## Cs2AsP2 (space group P1)
ML-r2SCAN+rVV10 shifted to the HSE06 gap results
direct-transition absorption coefficient α(589 nm): 9.3 per μm

## Sr3MgZr4Ni4O16 (space group C2/c)
ML-r2SCAN+U shifted to the HSE06 gap results
direct-transition absorption coefficient α(589 nm): 0.0 per μm

## CoSc2Ti3(PO4)6 (space group P1)
ML-r2SCAN+U shifted to the HSE06 gap results
direct-transition absorption coefficient α(589 nm): 0.0 per μm

## Cs6SnBr8 (space group R-3)
ML-r2SCAN+rVV10 shifted to the HSE06 gap results
direct-transition absorption coefficient α(589 nm): 0.0 per μm

## Cs2TeBr6 (space group Fm-3m)
ML-r2SCAN+rVV10 shifted to the HSE06 gap results
direct-transition absorption coefficient α(589 nm): 0.0 per μm

## CdCl2 (space group P6_3mc)
ML-r2SCAN+rVV10 shifted to the HSE06 gap results
direct-transition absorption coefficient α(589 nm): 0.0 per μm

## Pt3IBr7 (space group P3m1)
ML-r2SCAN+rVV10 shifted to the HSE06 gap results
direct-transition absorption coefficient α(589 nm): 7.5 per μm

## Be12CON6 (space group C2)
ML-r2SCAN shifted to the HSE06 gap results
direct-transition absorption coefficient α(589 nm): 0.0 per μm

## YScSe3 (space group P2_1/m)
ML-r2SCAN shifted to the HSE06 gap+SOC results
direct-transition absorption coefficient α(589 nm): 2.1 per μm

## InTlCr2O6 (space group R3)
ML-r2SCAN+U shifted to the HSE06 gap results
direct-transition absorption coefficient α(589 nm): 0.1 per μm

## Cs6Ce2TlNi3O3F15 (space group I4mm)
ML-r2SCAN+U shifted to the HSE06 gap results
direct-transition absorption coefficient α(589 nm): 0.0 per μm

## CaLaCuSeS2 (space group P2_12_12_1)
ML-r2SCAN shifted to the HSE06 gap results
direct-transition absorption coefficient α(589 nm): 0.1 per μm

## Sn2Y(CO3)2F3 (space group Pbcn)
ML-r2SCAN shifted to the HSE06 gap results
direct-transition absorption coefficient α(589 nm): 0.0 per μm

## KGeSbTe3 (space group P2_1/m)
ML-r2SCAN+rVV10 shifted to the HSE06 gap results
direct-transition absorption coefficient α(589 nm): 32.0 per μm

## BaZn2N2 (space group P-3m1)
ML-r2SCAN shifted to the HSE06 gap results
direct-transition absorption coefficient α(589 nm): 5.7 per μm

## Cs2VIBr5 (space group I4mm)
ML-r2SCAN+rVV10 shifted to the HSE06 gap results
direct-transition absorption coefficient α(589 nm): 13.4 per μm